Surrogate-model predictions

film of cubic TlBr (110) on trigonal CaI2 (0001) by ML-predicted r²SCAN+rVV10 -> work of separation W_sep 0.21 J m⁻²
I4/mcm Ni2B(110) on P63/mmc Ta2GaC(0001) by ML-predicted r²SCAN+rVV10 -> work of separation W_sep 5.27 J m⁻²
film of tetragonal FePt (101) on zircon-type CaCrO4 (100) by ML-predicted r²SCAN+rVV10 (remark: this method failed a lab check: work of separation) -> work of separation W_sep 0.88 J m⁻²
Ga(010) on Mg-ended MgB2(0001) (aluminium diboride structure) by ML-predicted r²SCAN+rVV10 (remark: this method has passed no lab check, and failed one on pairs that react) -> work of separation W_sep 2.09 J m⁻²
film of cubic SrS (100) on cubic HfO2 (111) by ML-predicted r²SCAN+rVV10 -> work of separation W_sep 0.61 J m⁻²
film of orthorhombic Pt2Ge3 (100) on rutile-type RuO2 (100) by ML-predicted r²SCAN+rVV10 -> work of separation W_sep 2.07 J m⁻²
Ba (110) in contact with TaSi2 (10−11) by ML-predicted r²SCAN+rVV10 (remark: this method has passed no lab check, and failed one on pairs that react) -> work of separation W_sep 1.99 J m⁻²
film of cubic TaN (100) on tetragonal Ti2N (210) by ML-predicted r²SCAN+rVV10 -> work of separation W_sep 3.89 J m⁻²